Surrogate-model predictions for known or invented materials.

Formula	Theory	Remark	Electron barrier [eV]
LaH$_{2}$/GaP(100) contact	ML-r2SCAN with HSE06 band edges	this method failed a lab check	0.78
WIr/GaN(0001) contact	ML-r2SCAN with HSE06 band edges	this method failed a lab check	1.35
Ir$_{2}$Si/InAlAs$_{2}$(110) contact	ML-r2SCAN with HSE06 band edges	this method failed a lab check	0.47
MgRh/AlGaN$_{2}$(0001) contact	ML-r2SCAN with HSE06 band edges	this method failed a lab check	1.91
YPt$_{3}$/AlN(0001) contact	ML-r2SCAN with HSE06 band edges	this method failed a lab check	2.98
RhGa/AlGaN$_{2}$(10-10) contact	ML-r2SCAN with HSE06 band edges	this method failed a lab check	1.97
Ag$_{3}$Sb/GaN(0001) contact	ML-r2SCAN with HSE06 band edges	this method failed a lab check	0.71
ZrC/Si(100) contact	ML-r2SCAN with HSE06 band edges	this method failed a lab check	0.34